CuAu(101)/rutile-type GeO2(100) interface by ML-r²SCAN+rVV10 with HSE06 band edges -> electron Schottky barrier -0.24 eV
Au(111)/WO3(001) interface by ML-r²SCAN+rVV10 with HSE06 band edges -> electron Schottky barrier 0.41 eV
Mo(110)/CaF2(111) interface by ML-r²SCAN+rVV10 with HSE06 band edges -> electron Schottky barrier 3.23 eV
Co(0001) on LiTaO3(10−10) (lithium niobate structure) by ML-r²SCAN+rVV10 with HSE06 band edges -> electron Schottky barrier 1.44 eV
NiAl(110)/Nb2O5(111) interface by ML-r²SCAN+rVV10 with HSE06 band edges -> electron Schottky barrier 0.39 eV
Fe(110)/MgAl2O4(001) interface by ML-r²SCAN+rVV10 with HSE06 band edges -> electron Schottky barrier 3.01 eV
Cu3Au(111)/rutile-type GeO2(101) interface by ML-r²SCAN+rVV10 with HSE06 band edges -> electron Schottky barrier 0.64 eV
Pd(111) on LiGaO2(100) (β-NaFeO2 structure) by ML-r²SCAN+rVV10 with HSE06 band edges -> electron Schottky barrier 2.28 eV
Ir(001)/B2O3(01−11) interface by ML-r²SCAN+rVV10 with HSE06 band edges -> electron Schottky barrier 4.08 eV
Zr(0001)/YOF(0001) interface by ML-r²SCAN+rVV10 with HSE06 band edges -> electron Schottky barrier 1.92 eV
Cu(111)/CaZrO3(001) interface by ML-r²SCAN+rVV10 with HSE06 band edges -> electron Schottky barrier 1.91 eV
RuAl(110)/AlF3(01−12) interface by ML-r²SCAN+rVV10 with HSE06 band edges -> electron Schottky barrier 2.10 eV
Sc(0001)/La2O3(0001) interface by ML-r²SCAN+rVV10 with HSE06 band edges -> electron Schottky barrier 0.76 eV
Ag(111) on NaTaO3(001) (orthorhombic perovskite structure) by ML-r²SCAN+rVV10 with HSE06 band edges -> electron Schottky barrier 0.27 eV
TiAl(101)/Sc2O3(110) interface by ML-r²SCAN+rVV10 with HSE06 band edges -> electron Schottky barrier 1.42 eV
Sr(111)/Nb2O5(111) interface by ML-r²SCAN+rVV10 with HSE06 band edges -> electron Schottky barrier 0.25 eV
CuAu(101)/PbWO4(001) interface by ML-r²SCAN+rVV10 with HSE06 band edges -> electron Schottky barrier 1.54 eV
TiN(001) on Na2O(111) (antifluorite structure) by ML-r²SCAN+rVV10 with HSE06 band edges -> electron Schottky barrier 1.09 eV
Cr(110)/ZnWO4(010) interface by ML-r²SCAN+rVV10 with HSE06 band edges -> electron Schottky barrier 0.41 eV
Ti(0001)/ScPO4(100) interface by ML-r²SCAN+rVV10 with HSE06 band edges -> electron Schottky barrier 1.77 eV
Fe(110)/4H-type SiC(10−10) interface by ML-r²SCAN+rVV10 with HSE06 band edges -> electron Schottky barrier 1.52 eV
W(110)/Si2N2O(010) interface by ML-r²SCAN+rVV10 with HSE06 band edges -> electron Schottky barrier 3.89 eV
Pb(111)/Li2SiO3(100) interface by ML-r²SCAN+rVV10 with HSE06 band edges -> electron Schottky barrier 3.55 eV
Ni(111)/LaScO3(010) interface by ML-r²SCAN+rVV10 with HSE06 band edges -> electron Schottky barrier 3.24 eV
Cu(111)/YF3(001) interface by ML-r²SCAN+rVV10 with HSE06 band edges -> electron Schottky barrier 4.50 eV
Zn(0001)/Y2O3(110) interface by ML-r²SCAN+rVV10 with HSE06 band edges -> electron Schottky barrier 2.13 eV
Zr(0001)/polar orthorhombic hafnia-type ZrO2(100) interface by ML-r²SCAN+rVV10 with HSE06 band edges -> electron Schottky barrier 1.07 eV
Cu(001) on SiO2(001) (α-cristobalite structure) by ML-r²SCAN+rVV10 with HSE06 band edges -> electron Schottky barrier 3.37 eV
Ag(111)/B2O3(01−11) interface by ML-r²SCAN+rVV10 with HSE06 band edges -> electron Schottky barrier 2.96 eV
Ga(010)/ZnO(11−20) interface by ML-r²SCAN+rVV10 with HSE06 band edges -> electron Schottky barrier -0.11 eV
Ni(111) on CaTiO3(001) (orthorhombic perovskite structure) by ML-r²SCAN+rVV10 with HSE06 band edges -> electron Schottky barrier 0.29 eV
Ti(0001)/β-silicon nitride-type Si3N4(0001) interface by ML-r²SCAN+rVV10 with HSE06 band edges -> electron Schottky barrier 3.27 eV